Estimates from a network trained on simulations for materials that may not exist (not calculations):

Formula	Space group	Method	C13 [GPa]
Ba6SiGeO2	P2_1/m, no. 11	ML-r²SCAN+rVV10	22
Na2MgGeO4	I-4, no. 82	ML-r2SCAN	60
TiTa6C3S6	C2/m, no. 12	ML-r2SCAN	67
Ag2MnTi2S6	P-31m, no. 162	ML-r²SCAN+rVV10	39
GaInVF6	P312	ML-r²SCAN+U	24
Ca6PdAu5	Cmmm, no. 65	ML-r2SCAN	44
MnB6Mo2	R3	ML-r2SCAN	129
SrTiGa2Si	I4mm, no. 107	ML-r2SCAN	44
Sr2NiCuSi4	Amm2, no. 38	ML-r2SCAN	50
Cu2Pd2GeSi	P4mm, no. 99	ML-r2SCAN	134
Ta9Al4W2	P-42m, no. 111	ML-r2SCAN	135
Sc3GaO6	R-3	ML-r2SCAN	132